Output of a DFT surrogate for known or invented materials (not first-principles results)

ML-r²SCAN+rVV10 run on Fm-3m Al(100) on Pnma Cr3C(010) (remark: this method failed a lab check) finished: ideal work of separation (W_sep) = 4.76 J m-2
ML-r²SCAN+rVV10 run on Ba8F2O (P4/nmm) finished: predicted band gap = 0.00 eV
ML-HSE06 hybrid DFT run on LiCa11HgAu5Bi6O24 (P-1) finished: predicted band gap = 2.42 eV
ML-r²SCAN with HSE06 band edges run on Ru2B3/Si (001) Schottky junction, with W segregated at the interface (remark: this method failed a lab check) finished: n-type Schottky barrier height = 0.52 eV
ML-r2SCAN meta-GGA run on largely disordered W3La on amorphous Al2O3 (remark: a learned potential made the glass; this method failed a lab check) finished: effective work function = 3.44 eV
ML-r2SCAN meta-GGA run on Bi2GeS5 (C2/c), (010) surface, from the bulk band edges finished: VBM depth below vacuum = 6.26 eV
ML-r2SCAN meta-GGA run on Hf2NbIn (P4/mmm) finished: bulk modulus B0 = 120 GPa
ML-r²SCAN+rVV10 run on RbAcSiTe4 (P21/m) finished: electron effective mass = 0.67 m0
ML-HSE06 hybrid DFT run on CaSiAsP (Cc) finished: electronic part of the relative permittivity (εel) = 8.5
ML-r²SCAN+rVV10 run on (10-14) BaCu2Ga surface (R-3m) finished: WF = 2.85 eV
an ML model of a dielectric-dependent hybrid + SOC run on junction between Ba0.5Sr0.5Zr0.25Sn0.75O3 and KTa0.25Sb0.75O3 on a (001) LaScO3 substrate (remark: this method failed a lab check) finished: ΔEc (KTa0.25Sb0.75O3 relative to Ba0.5Sr0.5Zr0.25Sn0.75O3) = -2.39 eV
ML-r²SCAN with HSE06's shift run on a-SiBaAlBON (20.8 at.% Si, 13 at.% Ba, 7.8 at.% Al, 1.7 at.% B, 31.7 at.% O and 24.9 at.% N) (remark: a learned potential made the glass; this method failed a lab check) finished: predicted Tauc gap energy ET = 4.31 eV
ML-r²SCAN+rVV10 run on Zn2InGa3Se2S6 (P1) finished: effective mass of holes = 1.13 m0
ML-r²SCAN+rVV10 with HSE06 band edges run on PtO2C2 (R-3m), F_O (remark: further charges may be stable) finished: (+/0) defect level above the top of the valence band = 1.15 eV
ML-r²SCAN with HSE06's shift run on a-Ta-Ag-Se-As (19 at.% Ag, 16 at.% Se and 8 at.% As, balance Ta) (remark: a learned potential made the glass; this method failed a lab check) finished: predicted Tauc gap energy ET = 2.31 eV
ML-r2SCAN meta-GGA run on (100) BaSiAs2S6 surface (P21/c) finished: surface formation energy = 0.19 J m-2
ML-r2SCAN meta-GGA run on LaScNi (I4/mmm), (101) surface finished: WF = 2.67 eV
ML-r2SCAN meta-GGA run on LaZn10CuAg7Au2 (P-1) finished: formation energy = -0.15 eV atom⁻¹
ML-r2SCAN meta-GGA run on BiScO4 (P63) finished: ion-clamped dielectric constant (r²SCAN) = 5.52
ML-r²SCAN+rVV10 run on P4/mmm NbIr(100) on Fm-3m Fe3Al(110) (remark: this method failed a lab check) finished: ideal work of separation (W_sep) = 4.80 J m-2
ML-r²SCAN, quasi-harmonic to first order run on RbTaVO5F (Cc) finished: average linear CTE at room temperature (r2SCAN) = 12.0 ×10⁻⁶ K⁻¹
ML-r2SCAN meta-GGA run on CrAs2 (C2/m), (10-1) surface finished: WF = 4.98 eV
ML-r²SCAN+rVV10 run on Fm-3m LaSe(100) on Fm-3m TiN(100) (remark: this method failed a lab check) finished: ideal work of separation (W_sep) = 0.96 J m-2
ML-HSE06 + SOC run on junction between InGaSb (50% In) and InGaSb (6.25% In) on a (001) In0.25Al0.75Sb substrate (remark: this method failed a lab check) finished: ΔEc (In0.0625Ga0.9375Sb relative to In0.5Ga0.5Sb) = -0.01 eV